At the ML-HSE06 with spin–orbit coupling level, the Si1−xGex (x = 0.25)/Si1−xGex (x = 0.53125) heterojunction on a (001) Si0.5Ge0.5 substrate (remark: this method failed a lab check) shows a hole barrier from the first layer into the second of -0.17 eV.

According to ML-HSE06 with spin–orbit coupling, the In0.3125Ga0.6875As0.6875P0.3125/In0.25Al0.125Ga0.625As0.5Sb0.5 heterojunction on a (001) AlAs substrate (remark: this method failed a lab check) has a hole barrier from the first layer into the second of -0.73 eV.

According to ML-HSE06 with spin–orbit coupling, the Sn/In0.5625Al0.125Ga0.3125P heterojunction on a (001) ZnSe substrate (remark: this method failed a lab check) has a hole barrier from the first layer into the second of 1.16 eV.

At the ML-HSE06 with spin–orbit coupling level, In0.9375Ga0.0625As0.9375Sb0.0625/Al0.4375Ga0.5625As0.4375Sb0.5625 on GaSb(001) (remark: this method failed a lab check) shows a hole barrier from the first layer into the second of -0.22 eV.

At the ML-HSE06 with spin–orbit coupling level, AlAs0.4375P0.5625/In0.4375Ga0.5625P on GaP(001) (remark: this method failed a lab check) shows a hole barrier from the first layer into the second of -0.40 eV.

According to ML-HSE06 with spin–orbit coupling, the Cd0.375Mg0.625S0.9375Te0.0625/GaAs1−xPx (x = 0.875) heterojunction on a (001) GaAs substrate (remark: this method failed a lab check) has a hole barrier from the first layer into the second of -1.21 eV.

At the ML-HSE06 with spin–orbit coupling level, In0.6875Al0.3125As/MgSe0.75Te0.25 on ZnTe(001) (remark: this method failed a lab check) shows a hole barrier from the first layer into the second of 1.14 eV.

According to ML-HSE06 with spin–orbit coupling, the ZnSe1−xTex (x = 0.125)/ZnxCd1−xSe (x = 0.3125) heterojunction on a (001) InP substrate (remark: this method failed a lab check) has a hole barrier from the first layer into the second of 0.26 eV.

According to ML-HSE06 with spin–orbit coupling, the Si1−xGex (x = 0.21875)/Ge heterojunction on a (001) Si substrate (remark: this method failed a lab check) has a hole barrier from the first layer into the second of -0.84 eV.

At the ML-HSE06 with spin–orbit coupling level, In0.5625Ga0.4375As/InP on InP0.375Sb0.625(001) (remark: this method failed a lab check) shows a hole barrier from the first layer into the second of 0.35 eV.

At the ML-HSE06 with spin–orbit coupling level, the GaAs/In0.625Al0.3125Ga0.0625P heterojunction on a (001) AlAs0.9375P0.0625 substrate (remark: this method failed a lab check) shows a hole barrier from the first layer into the second of 0.59 eV.

At the ML-HSE06 with spin–orbit coupling level, the AlAs1−xSbx (x = 0.875)/Hg0.25Mg0.75S0.3125Se0.6875 heterojunction on a (001) InAs substrate (remark: this method failed a lab check) shows a hole barrier from the first layer into the second of 1.45 eV.